Surrogate-model predictions

[ML-estimated r2SCAN+rVV10] Ir (001)/B₂O₃ (011̄1) (remark: this method failed a lab check: a work of adhesion's change between two substrates): ideal work of separation = 0.48 J/m^2
[ML-estimated r2SCAN+rVV10] I4/m Ti4O5(101) on R-3m Sb2Te3(0001) (remark: this method failed a lab check: work of separation): ideal work of separation = 2.16 J/m^2
[ML-estimated r2SCAN+rVV10] bcc Cr (111) on hexagonal CdSe (0001)A (remark: this method failed a lab check: work of separation): ideal work of separation = 1.72 J/m^2
[ML-estimated r2SCAN+rVV10] γ′-Cu₃Al (021) on tetragonal Sr₂Nb₅O₉ (001): ideal work of separation = 1.5 J/m^2
[ML-estimated r2SCAN+rVV10] tetragonal Ta₂Ni (110) on rhombohedral BaSnF₆ (112̄0) (remark: this method failed a lab check: work of separation): ideal work of separation = 3 J/m^2
[ML-estimated r2SCAN+rVV10] Ba (110)/MgF₂ (110) (remark: this method failed a lab check: a work of adhesion's change between two substrates): ideal work of separation = 0.57 J/m^2
[ML-estimated r2SCAN+rVV10] tetragonal CuInSe₂ (101) on tetragonal CuAlSe₂ (101): ideal work of separation = 0.94 J/m^2
[ML-estimated r2SCAN+rVV10] trigonal Rb₂PtC₂ (101̄0) on cubic Si (100): ideal work of separation = 1.04 J/m^2